Surrogate-model predictions

Task: estimate the surrogate HSE06 hybrid DFT result for the Na_Hf-Zr_Hf complex in orthorhombic hafnium(IV) oxide (Pca21) (remark: shallow levels aren't counted).
Answer: transition level above valence band (+1/0) 0.68 eV

Q: What does surrogate HSE06 hybrid DFT give for the Va_O-Ga_i complex in β-gallium sesquioxide?
A: The binding energy (positive if they attract) (v_O(0) + Ga_i(+1) + 2 e⁻ → v_O–Ga_i(-1)) is 1.13 eV.

Q: What does surrogate HSE06 hybrid DFT give for migration of the C interstitial in monoclinic aluminum(III) oxide (C2/m) (θ-phase, +4 charge state)?
A: The migration barrier is 1.69 eV.

Task: estimate the ML-predicted HSE06 hybrid DFT result for Hf on Al's site next to Sb on Al's site in wurtzite AlN (P63mc) (remark: shallow levels aren't counted).
Answer: transition level above valence band (+1/0) 4.39 eV

Q: What does ML-predicted HSE06 hybrid DFT give for migration of the H interstitial in cubic diindium trioxide (Ia-3) (bixbyite, -1 charge state)?
A: The migration barrier is 1.42 eV.

Task: estimate the ML-HSE06 hybrid DFT result for the Ga_Si-H_i complex in alpha-quartz silicon(IV) oxide (P3221).
Answer: binding energy (positive if they attract) (Fermi level at the conduction band's bottom) -0.81 eV

Task: estimate the ML-predicted HSE06 hybrid DFT result for Sc migration by the interstitial mechanism in Si (Fd-3m) (diamond-cubic, charge +3).
Answer: migration barrier 1.48 eV

Q: What does surrogate r2SCAN meta-GGA give for migration of the Al interstitial in hexagonal boron nitride (P63/mmc) (hexagonal, neutral)?
A: The migration barrier is 0.37 eV.

Q: What does surrogate HSE06 hybrid DFT give for the F_O-N_i complex in rutile (titanium(IV) oxide) (remark: shallow levels aren't counted)?
A: The transition level above valence band (+5/+4) is 0.33 eV.

Q: What does ML-predicted HSE06 hybrid DFT give for Fe on Ga's site next to interstitial Cu in wurtzite GaN (P63mc)?
A: The binding energy (positive if they attract) (Fe_Ga(0) + Cu_i(+1) → Fe_Ga–Cu_i(+1)) is 0.33 eV.

Q: What does ML-predicted HSE06 hybrid DFT give for the N_Ge-Ni_i complex in germanium?
A: The binding energy (positive if they attract) (Fermi level at mid-gap) is 0.78 eV.

Q: What does ML-estimated HSE06 hybrid DFT give for the Cl_As-In_Ga complex in gallium monoarsenide (remark: shallow levels aren't counted)?
A: The transition level above valence band (+2/0) is 0.89 eV.

Q: What does surrogate HSE06 hybrid DFT give for B migration by the interstitial mechanism in Y2O3 (Ia-3) (bixbyite, charge +1)?
A: The migration barrier is 1.41 eV.

Q: What does surrogate HSE06 hybrid DFT give for La on Zr's site next to Sr on Zr's site in HfZrO4 (Pc) (an ordered alloy)?
A: The binding energy (positive if they attract) (La_Zr(0) + Sr_Zr(+2) → La_Zr–Sr_Zr(+2)) is 0.14 eV.

Q: What does ML-predicted HSE06 hybrid DFT give for the Al_Si-K_i complex in β-trisilicon tetranitride (P63/m)?
A: The binding energy (positive if they attract) (between neutral defects) is 5.63 eV.

Task: estimate the surrogate HSE06 hybrid DFT result for the Y_Ca-Ni_i complex in cubic calcium difluoride.
Answer: binding energy (positive if they attract) (Y_Ca(+1) + Ni_i(+1) → Y_Ca–Ni_i(+2)) -0.41 eV

Task: estimate the surrogate HSE06 hybrid DFT result for the Li_i-Mn_i complex in 4H-carborundum (remark: shallow levels aren't counted).
Answer: transition level above valence band (+2/+1) 1.6 eV

Q: What does ML-predicted HSE06 hybrid DFT give for a complex of a vacant O site and interstitial vanadium in monoclinic zirconium(IV) oxide (P21/c) (remark: shallow levels aren't counted)?
A: The transition level above valence band (+4/+3) is 2.54 eV.

Task: estimate the estimated HSE06 hybrid DFT result for Ta on Sn's site next to Ta on Sn's site in rutile SnO2 (P42/mnm).
Answer: binding energy (positive if they attract) (Ta_Sn(+1) + Ta_Sn(+1) → Ta_Sn–Ta_Sn(+2)) -0.21 eV

Task: estimate the surrogate HSE06 hybrid DFT result for the C_Ge-Mg_Ge complex in alpha-quartz germanium(IV) oxide (P3121) (remark: shallow levels aren't counted).
Answer: transition level above valence band (+1/0) 1.03 eV

Task: estimate the ML-HSE06 hybrid DFT result for Fe on Ga's site next to Lu on Zn's site in InGaZnO4 (P2/m) (an ordered alloy) (remark: shallow levels aren't counted).
Answer: transition level above valence band (+2/+1) 0.09 eV

Task: estimate the ML-r2SCAN meta-GGA result for W migration by the vacancy mechanism in GaSb (F-43m) (zinc-blende, on Ga's site, paired with a vacancy of Ga, charge -2).
Answer: migration barrier 1.96 eV

Task: estimate the estimated r2SCAN meta-GGA result for the Sn–vacancy pair moving on the Zn sublattice in zinc monoselenide (neutral).
Answer: migration barrier 1.68 eV

Q: What does estimated HSE06 hybrid DFT give for the C_Te-Ta_Zn complex in zinc telluride?
A: The binding energy (positive if they attract) (C_Te(-2) + Ta_Zn(+1) → C_Te–Ta_Zn(-1)) is 1.04 eV.